formula; method; remark; Φ_m,eff [eV]
crystalline Zr3AlC4 on amorphous Al2O3; ML-r²SCAN; "a learned potential made the glass; this method failed a lab check"; 3.54